compound; symmetry; functional; result
full-Heusler Ni2ZrSn; -; ML-r2SCAN; bulk modulus B 164 GPa
monoclinic strontium gallium silicide Sr2Ga2Si3; No. 12; ML-r2SCAN; elastic modulus c12 32 GPa